Surrogate-model predictions

ML-estimated HSE06 run on monoclinic HfO2, Mo substituting for Hf and an interstitial H atom on neighbouring sites finished: charge-neutral pair binding energy = 1.6 eV
ML-predicted HSE06 run on wurtzite GaN (P63mc), interstitial Cl next to interstitial K finished: fixed-charge binding energy (q = +1) = 0.35 eV
ML-HSE06 run on 3C-SiC (F-43m), nearest-neighbour pair of one N atom in place of a host C atom and the Bi-on-Si substitution finished: energy released by the reaction Bi_Si(+1) + N_C(+1) + e⁻ → Bi_Si–N_C(+1) = -0.05 eV
ML-estimated HSE06 run on HfZrO4 (Pc), Mn_Hf-O_i complex, an ordered alloy finished: fixed-charge binding energy (q = -4) = -0.15 eV